Surrogate-model predictions

Fm-3m HoAs(100) on Pm-3m LiTl(110) | ML-estimated r²SCAN+rVV10 | work per unit area to separate the interface into two free surfaces 1 J m⁻²
Mo3Ge (111) (Pm-3n)/SrMg2N2 (0001) (P-3m1) junction | ML-estimated r²SCAN+rVV10 (remark: this method failed a lab check: work of separation) | work per unit area to separate the interface into two free surfaces 2.7 J m⁻²
InN (10-10) (P6_3mc)/Rb2Te (110) (Fm-3m) junction | ML-estimated r²SCAN+rVV10 | work per unit area to separate the interface into two free surfaces 1 J m⁻²
Ti5Si3 (10-10) (P6_3/mcm)/TiAl (110) (P4/mmm) junction | ML-estimated r²SCAN+rVV10 | work per unit area to separate the interface into two free surfaces 3.5 J m⁻²
Cmcm Nb2B3(010) on I41/a BaAu2O4(100) | ML-estimated r²SCAN+rVV10 (remark: this method failed a lab check: work of separation) | work per unit area to separate the interface into two free surfaces 4.7 J m⁻²
HoRh (100) (Pm-3m)/InGaO3 (10-12) (P6_3/mmc) junction | ML-estimated r²SCAN+rVV10 (remark: this method failed a lab check: work of separation) | work per unit area to separate the interface into two free surfaces 3.8 J m⁻²
IrGe4 (10-10) (P3_121)/Co (10-10) (P6_3/mmc) junction | ML-estimated r²SCAN+rVV10 | work per unit area to separate the interface into two free surfaces 3.1 J m⁻²
Pd4S (110) (P-42_1c)/VIr3 (110) (Pm-3m) junction | ML-estimated r²SCAN+rVV10 | work per unit area to separate the interface into two free surfaces 4.8 J m⁻²
Mo3Si (100) (Pm-3n)/TiC (100) (Fm-3m) junction | ML-estimated r²SCAN+rVV10 | work per unit area to separate the interface into two free surfaces 2.8 J m⁻²
LuRh2 (100) (Fd-3m)/TlInS2 (10-10) (P6_3/mmc) junction | ML-estimated r²SCAN+rVV10 (remark: this method failed a lab check: work of separation) | work per unit area to separate the interface into two free surfaces 2.1 J m⁻²
Ru5Si3 (010) (Pbam)/AlN (10-10) (P6_3mc) junction | ML-estimated r²SCAN+rVV10 (remark: this method failed a lab check: work of separation) | work per unit area to separate the interface into two free surfaces 2.4 J m⁻²
ZnTe (110) (F-43m)/AlNbO4 (110) (C2/m) junction | ML-estimated r²SCAN+rVV10 | work per unit area to separate the interface into two free surfaces 0.6 J m⁻²
I41md TaAs(103) on I4/mmm WSi2(101) | ML-estimated r²SCAN+rVV10 | work per unit area to separate the interface into two free surfaces 2.1 J m⁻²
Na (111) (Im-3m)/V3Sn (111) (Pm-3n) junction | ML-estimated r²SCAN+rVV10 | work per unit area to separate the interface into two free surfaces 1.1 J m⁻²
V3B2 (201) (P4/mbm)/Nb3S4 (10-10) (P6_3/m) junction | ML-estimated r²SCAN+rVV10 | work per unit area to separate the interface into two free surfaces 2.4 J m⁻²
GaP (110) (F-43m)/BaSiN2 (010) (Cmce) junction | ML-estimated r²SCAN+rVV10 | work per unit area to separate the interface into two free surfaces 0.5 J m⁻²
LuTaO4 (11-1) (P2/c)/BAsO4 (100) (I-4) junction | ML-estimated r²SCAN+rVV10 | work per unit area to separate the interface into two free surfaces 0.5 J m⁻²
R-3c Zr3O(11-23) on Fm-3m DyH2(111) | ML-estimated r²SCAN+rVV10 | work per unit area to separate the interface into two free surfaces 2 J m⁻²
NbN (10-11) (P-6m2)/LaN (100) (Fm-3m) junction | ML-estimated r²SCAN+rVV10 (remark: this method failed a lab check: work of separation) | work per unit area to separate the interface into two free surfaces 3.1 J m⁻²
V6Si5 (010) (Ibam)/Pd (111) (Fm-3m) junction | ML-estimated r²SCAN+rVV10 | work per unit area to separate the interface into two free surfaces 4.6 J m⁻²
InP (111)A (F-43m)/AlAs (111)A (F-43m) junction | ML-estimated r²SCAN+rVV10 | work per unit area to separate the interface into two free surfaces 1.6 J m⁻²
Pt2Ge3 (201) (Pnma)/TaS3 (10-2) (P2_1/m) junction | ML-estimated r²SCAN+rVV10 | work per unit area to separate the interface into two free surfaces 0.7 J m⁻²
interface between TiAl (101) and Ti-terminated PbTiO3 (100) | ML-estimated r²SCAN+rVV10 (remark: this method failed a lab check: a work of adhesion's change between two substrates) | reversible work per unit area to separate the interface into two free surfaces 2.2 J m⁻²
ScSe (100) (Fm-3m)/CrB4 (101) (Pnnm) junction | ML-estimated r²SCAN+rVV10 | work per unit area to separate the interface into two free surfaces 2 J m⁻²